## two-layer Ti₂GaTe₂
ML-r2SCAN+rVV10 results
remark: this method failed a lab check
W_sep: 0.37 J/m²

## SnAlSrH (space group P3m1), at 300 K
ML-DFT-r2SCAN results
lattice thermal conductivity κ_pure of isotopically pure material: 7 W/mK